formula & space group & system & functional & remark & result \\
\hline
amorphous As22Se78 & - & - & ML-HSE & a learned potential made the glass & estimated energy gap excluding band tails 2.16 eV \\
ZrTiZnN & P63mc & neutral v_N defect, N-rich & ML-r²SCAN & - & formation energy 4.75 eV \\
K2Pt2Ge & C2221 & (110) surface & ML-r²SCAN & - & work function 1.98 eV \\
Y3Si5 on top of InAlAs2(001) & - & - & ML-r²SCAN & - & interfacial energy γ 0.00 J/m^2 \\
FeZr7O16 & P1 & - & ML-r²SCAN & - & me* 18.8 mₑ \\
ScAsS & P4/nmm & - & ML-r2SCAN+D4 & - & bulk modulus B 96 GPa \\
1L BiOBr contacted by Ti3C2Cl2 & - & - & ML-r2SCAN+rVV10 & - & work of separation without relaxation 0.22 J/m^2 \\
amorphous 52Nb2O5·48La2O3 & - & - & ML-r2SCAN+rVV10 & a learned potential made the glass & volumetric mass density 5.48 g/cm3 \\
ThGeTe & Imm2 & - & ML-r²SCAN & - & plasma frequency 2.80 eV \\
La2CaRhO6 & P21/c & - & ML-r²SCAN & without LO-TO splitting & top zone-centre optical mode 648 cm⁻¹ \\
Sr3Rh2O6 & P21/m & neutral O vacancy, O-rich & ML-r2SCAN+U & - & formation energy 3.25 eV \\
amorphous Si56C17N4H23 (1.983 g/cc) & - & - & ML-r2SCAN+rVV10 & a learned potential made the glass & Young's modulus E 83 GPa \\
tetragonal InGaSb2(001) [zincblende (100)]/cubic CaS(100) & - & - & ML-r2SCAN+rVV10 with HSE06 band edges & - & valence band discontinuity ΔEv (positive if higher in InGaSb2) 2.39 eV \\
ScPd2Ga on ZnO(000-1) & - & - & ML-r²SCAN & - & interfacial energy γ -2.78 J/m^2 \\
film of rhombohedral LiPb(01-12) on trigonal CaSb2O6(10-12) & - & - & ML-r2SCAN+rVV10 & this method failed a lab check & ideal work of separation (W_sep) 1.81 J/m^2 \\
Sc2RuIr & P4/mmm & - & ML-r²SCAN & - & shear modulus 77 GPa \\
Hf3Ti2Rh3 & Immm & - & ML-r²SCAN & - & estimated bandgap energy 0.00 eV \\
ScCl3 & R-3 & - & ML-HSE & - & high-frequency dielectric constant 3.14 \\
ZrTeSi2O6 & P-1 & - & ML-r2SCAN+U & without LO-TO splitting & top zone-centre optical mode 1059 cm⁻¹ \\
film of cubic NiMnSb(111) on tetragonal NiF2(101) & - & - & ML-r2SCAN+rVV10 & this method failed a lab check & ideal work of separation (W_sep) 1.24 J/m^2 \\
Ga2RuGe & P63/mmc & (0001) surface plane & an ML model of the study of adsorption in HSE06+D4 (starting from r2SCAN's structures) & - & HSE06-D4 Ead of Cl -1.23 eV \\
Sr3Tl2Ru2F16 & P21 & - & ML-r2SCAN and HSE06 & - & ε(0) 9.4 \\
C8H17IS2N3O2P & P-1 & - & ML-HSE & - & estimated bandgap energy 4.32 eV \\
1L Bi2Te3 contacted by Sc(0001) & - & - & ML-r2SCAN+rVV10 & - & work of separation without relaxation 3.70 J/m^2 \\
amorphous SiO2/HfO2 with an oxide layer of 50% Mo and 50% Ra & - & - & ML-r²SCAN & a learned potential made the glass; this method failed a lab check; the HfO2 is largely crystalline & ΔVth -0.851 V \\
Nb2PtS6 in bilayer form & - & - & ML-r2SCAN+rVV10 & this method failed a lab check & work of adhesion (Wad) 0.352 J/m^2 \\
amorphous As29S71 & - & - & ML-r2SCAN+D3 & a learned potential made the glass & estimated energy gap excluding band tails 2.15 eV \\
AgZnBeAlTe4 & I-4 & - & ML-HSE & - & estimated bandgap energy 2.40 eV \\
AgCu2PSe4 & I-42m & Y_Cu defect & ML-r2SCAN with HSE06 band edges & further charges may be stable & transition level ε(+/0) measured from the VBM 0.81 eV \\
YZrRe3Os & P-6m2 & - & ML-r²SCAN & - & ΔHf -0.31 eV/atom \\
In0.5625Al0.4375As0.5625P0.4375–GaAs heterointerface on a (001) GaAs substrate & - & - & ML-HSE06 + SOC & this method failed a lab check & valence band discontinuity ΔEv (positive if higher in In0.5625Al0.4375As0.5625P0.4375) -0.29 eV \\
amorphous Bi52Ta44Ge4 oxide & - & - & ML-r2SCAN+rVV10 & a learned potential made the glass & volumetric mass density 8.21 g/cm3 \\